{"compound": "Ga4AsP3", "space_group": "P-43m", "system": "W on Ga's site", "method": "ML-DFT-HSE06", "remark": "further charges may be stable", "E_CBM - E(0/−) [eV]": 0.3}
{"compound": "BaPdF6", "space_group": "R-3m", "system": "F vacancy", "method": "ML-DD-RSH-CAM", "remark": "further charges may be stable", "E_CBM - E(0/−) [eV]": 1.2}
{"compound": "FrRb₂Pt₂S₄", "space_group": "P-1", "system": "Fr-on-Rb antisite defect (Fr_Rb)", "method": "ML-DD-RSH-CAM", "remark": "further charges may be stable", "E_CBM - E(0/−) [eV]": 0.3}
{"compound": "cesium hydride", "space_group": "Fm-3m", "system": "interstitial Cu atom (Cuᵢ)", "method": "ML-DFT-HSE06", "remark": "further charges may be stable", "E_CBM - E(0/−) [eV]": 0.0}
{"compound": "niobium oxynitride", "space_group": "P2₁/c", "system": "W atom occupying a Nb lattice site (W_Nb)", "method": "ML-r2SCAN with HSE06 band edges", "remark": "further charges may be stable", "E_CBM - E(0/−) [eV]": 0.1}
{"compound": "dysprosium oxide", "space_group": "C2/m", "system": "Sc atom occupying a Dy lattice site (Sc_Dy)", "method": "ML-DD-RSH-CAM", "remark": "further charges may be stable; 4f levels left out", "E_CBM - E(0/−) [eV]": 0.7}
{"compound": "BaMg₂Sb₂", "space_group": "P-3m1", "system": "Na atom occupying a Ba lattice site (Na_Ba)", "method": "ML-DD-RSH-CAM", "remark": "further charges may be stable", "E_CBM - E(0/−) [eV]": 1.4}
{"compound": "elpasolite Rb₂NaScF₆", "system": "Ni atom occupying a Na lattice site (Ni_Na)", "method": "ML-r2SCAN with HSE06 band edges", "remark": "further charges may be stable", "E_CBM - E(0/−) [eV]": 1.8}